Values estimated by a neural network for known or invented materials (not simulated directly).

With ML-r2SCAN with HSE06's shift, we obtain for amorphous Te39Si36Zr25 oxide (remark: a learned potential made the glass; this method failed a lab check) a predicted Tauc band gap of 4.1 eV.